A fitted model's guesses:

[ML-DFT (r2SCAN)] Mg16O32SiTi7 in #5: static dielectric constant κ = 13.5
[ML-r2SCANh] RbRh3S5 in C2/m: static dielectric constant κ = 17.6
[ML-DFT (r2SCAN)] ordered Ba0.5Sr0.5ZrO3 in #123: static dielectric constant κ = 66
[ML-r2SCAN and HSE06] lanthanum arsenate in #156: static dielectric constant κ = 12.2
[ML-r2SCANh] strontium orthostannate in #174: static dielectric constant κ = 14.0
[ML-DFT (r2SCAN)] calcium indate in #12: static dielectric constant κ = 11.8
[ML-r2SCAN+U and PBEsol+U] FeNiO2 in #166: static dielectric constant κ = 16.5
[ML-DFT (r2SCAN)] KRa4Gd2Am2AsO14 in P1: static dielectric constant κ = 23.1
[ML-DFT (r2SCAN)] As4B4CdS in #160: static dielectric constant κ = 10.5
[ML-r2SCAN and HSE06] GaGeLiO6Ti in #8: static dielectric constant κ = 19.7
[ML-r2SCAN+U and HSE06] CaO11Si4V in #33: static dielectric constant κ = 5.51
[ML-r2SCAN+U and HSE06] Cl10Cs3Cu2Np2O5 in #46: static dielectric constant κ = 7.0